formula & theory & remark & electron barrier from the first layer into the second [eV] \\
\hline
junction between KNbO$_3$ and SrGe$_{0.75}$Zr$_{0.25}$O$_3$ on a (001) SrTiO$_3$ substrate & an ML model of a dielectric-dependent hybrid + SOC & this method failed a lab check & 1.8 \\
junction between β-In$_{0.5}$Al$_{1.5}$O$_3$ and β-Ga$_{1.5}$In$_{0.5}$O$_3$ on a (001) β-In$_{0.5}$Ga$_{1.5}$O$_3$ substrate & an ML model of a dielectric-dependent hybrid + SOC & this method failed a lab check & -1.0 \\